Task: estimate the ML-r²SCAN shifted to the HSE06 gap result for ZnRuTeO6 (No. 102).
Answer: static refractive index n(0) 2.39

Task: estimate the ML-r²SCAN+rVV10 shifted to the HSE06 gap result for cesium thallium trichloride (CsTlCl3) (No. 148).
Answer: static refractive index n(0) 2.00

Q: What does ML-r²SCAN shifted to the HSE06 gap give for ThZr2N4 (No. 62)?
A: The static refractive index n(0) is 3.00.

Q: What does ML-r²SCAN+rVV10 shifted to the HSE06 gap give for C12H7CuNO3S3 (No. 4)?
A: The static refractive index n(0) is 1.95.

Task: estimate the ML-r²SCAN shifted to the HSE06 gap result for Sc2BiAgS5 (Pnma).
Answer: static refractive index n(0) 2.88

Q: What does ML-r²SCAN+rVV10 shifted to the HSE06 gap give for K2CaSn4Cl6F8 (No. 166)?
A: The static refractive index n(0) is 1.75.

Task: estimate the ML-r²SCAN shifted to the HSE06 gap result for Na3Nb2Al3F22 (No. 15).
Answer: static refractive index n(0) 1.434

Task: estimate the ML-r²SCAN shifted to the HSE06 gap result for AgRuO3 (No. 167).
Answer: static refractive index n(0) 3.50

Q: What does ML-r²SCAN+rVV10 shifted to the HSE06 gap give for Ge14H14S6 (No. 2)?
A: The static refractive index n(0) is 2.52.

Q: What does ML-r²SCAN shifted to the HSE06 gap give for Cs3LaF7 (No. 8)?
A: The static refractive index n(0) is 1.534.

Task: estimate the ML-r²SCAN+rVV10 shifted to the HSE06 gap result for RbMgI2Br (No. 8).
Answer: static refractive index n(0) 1.85

Q: What does ML-r²SCAN+rVV10 shifted to the HSE06 gap give for B8H16C4NO2 (No. 176)?
A: The static refractive index n(0) is 1.65.